Calculated results with some random noise added

[approximate hybrid DFT (HSE06)] diamond cubic Si, In–P defect pair (InSi–PSi): E_bind for In_Si^- + P_Si^+ ⇌ (In_Si-P_Si)^0 (positive means attraction) = 1.03 eV
[approximate hybrid DFT (HSE06)] monoclinic HfO2 (space group P21/c, No. 14), Mg–N defect pair (MgHf–NO) (remark: Mg_Hf–N_O(+3) has rearranged away from the named sites; the host may rearrange around N_O(+3)): E_bind for Mg_Hf^0 + N_O^3+ ⇌ (Mg_Hf-N_O)^3+ (positive means attraction) = 3.29 eV
[approximate hybrid DFT (HSE06)] cubic CdTe, As–vacancy defect pair (AsTe–VCd) (remark: the host may rearrange around As_Te–v_Cd(-1); As_Te–v_Cd can rearrange into a lower defect): E_bind for As_Te^- + V_Cd^0 ⇌ (As_Te-V_Cd)^- (positive means attraction) = 0.31 eV
[approximate hybrid DFT (HSE06)] 4H-SiC, Be–Ti defect pair (BeSi–TiSi): E_bind for Be_Si^- + Ti_Si^0 ⇌ (Be_Si-Ti_Si)^- (positive means attraction) = 0.39 eV
[approximate hybrid DFT (HSE06)] monoclinic Ga2O3, Ca–vacancy defect pair (CaGa–VGa) (remark: Ca_Ga–v_Ga(-3) may not be converged; Ca_Ga–v_Ga can rearrange into a lower defect; the host may rearrange around v_Ga(-2); v_Ga can rearrange into a lower defect): E_bind for Ca_Ga^- + V_Ga^2- ⇌ (Ca_Ga-V_Ga)^3- (positive means attraction) = -0.19 eV
[approximate hybrid DFT (HSE06)] α-SnO (space group P4/nmm), N on O's site next to Y on Sn's site (remark: N_O–Y_Sn(0) has rearranged away from the named sites): E_bind for EF = Ev + Eg/2 (positive means attraction) = -0.05 eV
[approximate hybrid DFT (HSE06)] quartz (SiO2) (space group P3221, No. 154), C–Li defect pair (C_O–Li_i) (remark: the host may rearrange around Li_i(-1)): E_bind for n-type limit, EF = Ec (positive means attraction) = 1.02 eV
[approximate hybrid DFT (HSE06)] hafnium zirconium oxide HfZrO4 (space group Pc, No. 7), F–W defect pair (FO–WHf), ordered alloy structure: E_bind for F_O^+ + W_Hf^0 ⇌ (F_O-W_Hf)^+ (positive means attraction) = 0.07 eV
[approximate hybrid DFT (HSE06)] cubic ZnS, Al–Cl defect pair (AlZn–ClS) (remark: the host may rearrange around Al_Zn–Cl_S(0)): E_bind for Al_Zn^+ + Cl_S^+ + 2 e⁻ ⇌ (Al_Zn-Cl_S)^0 (positive means attraction) = 0.74 eV
[approximate hybrid DFT (HSE06)] corundum (Al2O3), C–Si defect pair (CAl–SiAl) (remark: C_Al–Si_Al(-2) has rearranged away from the named sites; the host may rearrange around C_Al–Si_Al(-2); the host may rearrange around C_Al(-3)): E_bind for C_Al^3- + Si_Al^+ ⇌ (C_Al-Si_Al)^2- (positive means attraction) = 1.93 eV
[approximate hybrid DFT (HSE06)] wurtzite GaN, S–vacancy defect pair (SN–VN): E_bind for S_N^+ + V_N^+ ⇌ (S_N-V_N)^2+ (positive means attraction) = -0.05 eV
[approximate hybrid DFT (HSE06)] w-AlN, Hf–Zr defect pair (HfAl–ZrAl): E_bind for EF = Ev + Eg/2 (positive means attraction) = -0.24 eV
[approximate hybrid DFT (HSE06)] cubic Sc2O3 (space group Ia-3), Zr on Sc's site next to interstitial H: E_bind for neutral defects (positive means attraction) = 3.43 eV
[approximate hybrid DFT (HSE06)] indium gallium zinc oxide InGaZnO4 (space group P2/m, No. 10), Hf–W defect pair (HfIn–WIn), ordered alloy structure (remark: Hf_In–W_In(+4) may not be converged; W_In(+3) may not be converged): E_bind for p-type limit, EF = Ev (positive means attraction) = -0.17 eV
[approximate hybrid DFT (HSE06)] rutile TiO2 (space group P42/mnm), Nb on Ti's site next to a vacancy of Ti (remark: sensitive to the host's soft mode; the host may rearrange around Nb_Ti–v_Ti(+1); the host may rearrange around v_Ti(0)): E_bind for Nb_Ti^+ + V_Ti^0 ⇌ (Nb_Ti-V_Ti)^+ (positive means attraction) = 0.37 eV
[approximate hybrid DFT (HSE06)] zinc-blende AlAs (space group F-43m), C on As's site next to a vacancy of As: E_bind for neutral defects (positive means attraction) = 2.16 eV
[approximate hybrid DFT (HSE06)] cubic GaAs, Cu–In defect pair (CuGa–InGa): E_bind for Cu_Ga^0 + In_Ga^0 ⇌ (Cu_Ga-In_Ga)^0 (positive means attraction) = 0.33 eV
[approximate hybrid DFT (HSE06)] β-Si3N4 (space group P63/m), B on Si's site next to Mg on Si's site: E_bind for B_Si^- + Mg_Si^- ⇌ (B_Si-Mg_Si)^2- (positive means attraction) = 0.51 eV
[approximate hybrid DFT (HSE06)] CuAu-type InGaAs2, C–Sn defect pair (CAs–SnIn), ordered alloy structure: E_bind for neutral defects (positive means attraction) = 0.32 eV
[approximate hybrid DFT (HSE06)] zircon-type HfSiO4, F–P defect pair (FO–PSi) (remark: the host may rearrange around F_O(-1)): E_bind for F_O^- + P_Si^+ ⇌ (F_O-P_Si)^0 (positive means attraction) = 2.15 eV
[approximate hybrid DFT (HSE06)] rutile SnO2 (space group P42/mnm, No. 136), Nb–Sb defect pair (NbSn–SbSn): E_bind for Nb_Sn^+ + Sb_Sn^+ + e⁻ ⇌ (Nb_Sn-Sb_Sn)^+ (positive means attraction) = -0.6 eV
[approximate hybrid DFT (HSE06)] sphalerite ZnTe, P–vacancy defect pair (PTe–VZn) (remark: the host may rearrange around P_Te–v_Zn(+1); P_Te–v_Zn can rearrange into a lower defect): E_bind for P_Te^- + V_Zn^0 + 2 h⁺ ⇌ (P_Te-V_Zn)^+ (positive means attraction) = 1.11 eV
[approximate hybrid DFT (HSE06)] cubic GaP, gallium–phosphorus divacancy (VGa–VP) (remark: the host may rearrange around v_Ga–v_P(-4); v_Ga can rearrange into a lower defect; v_P can rearrange into a lower defect): E_bind for V_Ga^3- + V_P^- ⇌ (V_Ga-V_P)^4- (positive means attraction) = 0.34 eV
[approximate hybrid DFT (HSE06)] baddeleyite (ZrO2), C–Sr defect pair (CO–SrZr) (remark: C_O–Sr_Zr(+4) is lower with its parts further apart; the host may rearrange around C_O–Sr_Zr(+4); C_O–Sr_Zr(+4) may not be converged; C_O(+6) may not be converged): E_bind for C_O^6+ + Sr_Zr^2- ⇌ (C_O-Sr_Zr)^4+ (positive means attraction) = 2.4 eV